Crystal; Space group; Case; Functional; Remark; Result
orthorhombic HgCd3Se4; Pmn2_1; (0 1 0) slab, from the bulk band edges; ML-r²SCAN; -; ionization potential (IP) 5.86 eV
hexagonal Ra3V2CoBiRhO12; P6_3mc; -; ML-r2SCAN+U; -; compression modulus 95 GPa
1L GaTe contacted by Zn(0001); -; -; ML-r2SCAN+rVV10 with HSE06 band edges; this method failed a lab check; n-type SBH 0.61 eV
glassy Al2O3-SiO2-Y2O3-TiO2 (molar ratio 29.9:44.8:19.4:6); -; -; ML-r²SCAN; a learned potential made the glass; formation energy -3.26 eV atom⁻¹